Values estimated by a neural network (not simulated directly):

## CsRbKPtPb3Sb in P21/m
ML-r²SCAN+rVV10 results
estimated least direct gap: 0.65 eV

## CaLa2Au3In3 in Amm2
ML-DFT-r2SCAN results
elastic constant (C11): 103 GPa

## triclinic V3NiY4O12 in No. 2
ML-r²SCAN+U and HSE06 results
reflectance below the gap: 0.143

## rhombohedral VTi6O12 in No. 148
ML-DFT-r2SCAN results
density: 4.43 g/cm³